Zn0.625Mg0.375S/In0.3125Al0.5625Ga0.125P on GaAs0.5625P0.4375(001) by ML-HSE06 + SOC → estimated second layer's gap 2.19 eV
Zn0.3125Cd0.6875Se/Al0.5625Ga0.4375As0.4375Sb0.5625 on InP(001) by ML-HSE06 + SOC → estimated second layer's gap 1.49 eV
AlGaAs (Al fraction 0.125)/InAsP (P fraction 0.75) heterostructure grown on GaAs(001) by ML-HSE06 + SOC → estimated second layer's gap 1.14 eV
In0.3125Ga0.6875As0.25Sb0.75/InAsP (P fraction 0.875) heterostructure grown on InP(001) by ML-HSE06 + SOC → estimated second layer's gap 1.23 eV
Hg0.5Mg0.5S0.8125Se0.1875/InAlAs (In fraction 0.3125) heterostructure grown on Hg0.3125Mg0.6875S(001) by ML-HSE06 + SOC → estimated second layer's gap 1.91 eV
InGaAs (In fraction 0.4375)/In0.25Al0.6875Ga0.0625As heterostructure grown on AlSb(001) by ML-HSE06 + SOC → estimated second layer's gap 0.95 eV
InGaAs (In fraction 0.5625)/AlAsSb (Sb fraction 0.25) heterostructure grown on GaSb(001) by ML-HSE06 + SOC → estimated second layer's gap 1.10 eV
GaAsP (P fraction 0.0625)/GaAsSb (Sb fraction 0.4375) heterostructure grown on GaAs(001) by ML-HSE06 + SOC → estimated second layer's gap 0.86 eV